Machine-learning estimates, not calculations

Formula  Space group  System  Theory  Remark  Result
bulk hexagonal BN  -  Be_B-O_i complex  ML-estimated HSE06  -  pair binding energy (Be_B(-1) + O_i(-2) → Be_B–O_i(-3)) -0.87 eV
monoclinic HfO2  P21/c  Re on Hf's site next to interstitial C  ML-predicted HSE06  shallow levels aren't counted  thermodynamic -2/-3 level above the valence band 5.03 eV
zinc-blende CdTe  -  Ta on Cd's site next to interstitial Co  estimated HSE06  -  binding energy (attraction positive) for Ta_Cd(+1) + Co_i(+1) + e⁻ → Ta_Cd–Co_i(+1) -0.2 eV
diamond (C)  -  complex of O on the C sublattice and substitutional Cd on the C site at nearest-neighbour separation  estimated HSE06  -  pair binding energy for a Fermi level at mid-gap 5.58 eV
4H-SiC  P63mc  extra Li atom between lattice sites as a nearest neighbour of a vacancy on the C sublattice  ML-estimated HSE06  -  binding energy evaluated at the conduction band's bottom 2.89 eV
diamond cubic Si  -  complex of a copper interstitial and an oxygen atom at an interstitial site  ML-HSE06  shallow levels aren't counted  thermodynamic charge transition level (+1/0) from the valence band 1.07 eV
corundum (Al2O3)  -  oxygen interstitial beside carbon substituting for oxygen  surrogate HSE06  -  energy released by the reaction C_O(0) + O_i(0) → C_O–O_i(0) 3.3 eV
rutile SnO2  -  first-neighbour pair formed by Mg at a site normally held by Sn and interstitial H  ML-predicted HSE06  -  fixed-charge binding energy (q = -1) 1.41 eV
zinc-blende ZnS  -  diffusing Ti interstitials, q = +4  ML-predicted HSE06  -  migration barrier 1.99 eV
fluorite CaF2  -  interstitial Mo atoms with charge +2  estimated r2SCAN  -  migration barrier 2.21 eV
rutile GeO2  P42/mnm  substitutional Sb on the Ge sublattice next to a Be_i interstitial  surrogate HSE06  -  complex binding energy, Sb_Ge(+1) + Be_i(+2) → Sb_Ge–Be_i(+3) -0.83 eV
HfZrO4  Pc  single Sr atom replacing Zr directly beside O at an interstitial site, an ordered alloy  surrogate HSE06  -  energy gain upon Sr_Zr(-2) + O_i(-2) → Sr_Zr–O_i(-4) 0.19 eV